# Estimates from a network trained on simulations for materials that may not exist

When Ca0.5Pb0.5Hf0.25Sn0.75O3/KTaO3 on Ba0.5Pb0.5Hf0.25Ti0.75O3(001) is calculated with an ML model of a dielectric-dependent hybrid+SOC (remark: this method failed a lab check), the valence band lineup (Ca0.5Pb0.5Hf0.25Sn0.75O3 measured from KTaO3) is 0.80 eV.
When Ta2Li16ON8 (Pmn21) (at a temperature of 300 K) is calculated with ML-r²SCAN, the monoisotopic lattice thermal conductivity is 4.4 W/(m K).
When TeFe8Ru2Si9 (R-3m) is calculated with ML-GGA-PBEsol, the modulus of elasticity in shear is 86 GPa.
We ran ML-r²SCAN on the (100) surface of Zr26N35 (C2/m) and found that its specific surface energy is 1.37 J/m2.
We ran ML-r2SCAN+rVV10 on glassy Ti0.56Hf0.4Al0.04O1.98 (remark: a learned potential made the glass) and found that its mass density is 6.28 g/cm³.
We ran ML-DD-r2SCANH with spin-orbit coupling on LiScP2S6 (P-1) and found that its predicted band gap is 3.59 eV.
When a Pt dopant on an O site in Bi2O2S (Pnnm) is calculated with ML-HSE (remark: further charges may be stable), the (1+/0) level relative to the valence band maximum is 0.87 eV.
We ran ML-r2SCAN+rVV10 on Pbcn V2C(010) on P42/mnm RuO2(110) (remark: this method failed a lab check) and found that its W_sep is 4.98 J/m2.